These calculated values have been blurred a little, so none is exact.

Turning to the hydrogen–hydrogen complex (H_i–H_i) in α-tin(II) oxide (P4/nmm), the approximate HSE06 binding energy (positive if they attract) (Fermi level at mid-gap) amounts to 0.56 eV.
Entry for the fluorine–vacancy complex (F_O–V_O) in o-hafnium(IV) oxide (Pca2_1): approximate HSE06 binding energy (positive if they attract) (F_O(+1) + v_O(-1) → F_O–v_O(0)) = about 0.3 eV.
Entry for the tantalum–yttrium complex (Ta_Hf–Y_Hf) in ordered Hf0.5Zr0.5O2 (Pc, an ordered alloy) (remark: some electrons of Ta_Hf–Y_Hf(-4) may be the host's own; some electrons of Ta_Hf(-3) may be the host's own): approximate r2SCAN binding energy (positive if they attract) (Ta_Hf(-3) + Y_Hf(-1) → Ta_Hf–Y_Hf(-4)) = -0.28 eV.
Result for a tin divacancy (V_Sn–V_Sn) in alpha-tin(II) oxide (P4/nmm) (remark: v_Sn–v_Sn(-4) may not be converged), approximate r2SCAN level, binding energy (positive if they attract) (v_Sn(-2) + v_Sn(-2) → v_Sn–v_Sn(-4)): -0.33 eV.
Turning to the indium–magnesium complex (In_Zn–Mg_Zn) in wurtzite zinc monoxide, the approximate PBE0 binding energy (positive if they attract) (In_Zn(+1) + Mg_Zn(0) → In_Zn–Mg_Zn(+1)) amounts to -0.14 eV.
The predicted binding energy (positive if they attract) (B_Si(-1) + C_Si(0) → B_Si–C_Si(-1)) for the boron–carbon complex (B_Si–C_Si) in quartz (silicon(IV) oxide) (P3_221), using approximate r2SCAN, is 0.2 eV.
Based on approximate PBE0, the binding energy (positive if they attract) (F_O(+1) + Sr_La(-1) → F_O–Sr_La(0)) for the fluorine–strontium complex (F_O–Sr_La) in rhombohedral lanthanum aluminium oxide is estimated at 0.45 eV.
With exchange and correlation described by approximate HSE06, the binding energy (positive if they attract) (Fermi level at the valence band's top) for the arsenic–tin complex (As_Si–Sn_Si) in alpha-quartz silicon(IV) oxide is 0.29 eV.
The approximate r2SCAN data give the binding energy (positive if they attract) (v_As(+1) + v_In(-1) → v_As–v_In(0)) for a vacancy of As next to a vacancy of In in CuAu-I ordered InGaAs2 (P-4m2, an ordered alloy) (remark: v_In can rearrange into a lower defect) as about 1.43 eV.
Approximate HSE06 | the aluminum–aluminum complex (Al_Si–Al_Si) in 4H-carborundum | binding energy (positive if they attract) (Al_Si(0) + Al_Si(0) → Al_Si–Al_Si(0)) | about 0.08 eV
